Estimated by a model fitted to DFT

3C-silicon carbide, complex of Be replacing Si and vanadium replacing C
functional: ML-HSE06
E_b (isolated defects minus complex) for E_F at midgap: 2.62 eV

monoclinic HfO2, Te_O substitution beside fluorine at an oxygen site
functional: estimated HSE06
binding energy (attraction positive) for F_O(+1) + Te_O(-2) → F_O–Te_O(-1): 1.4 eV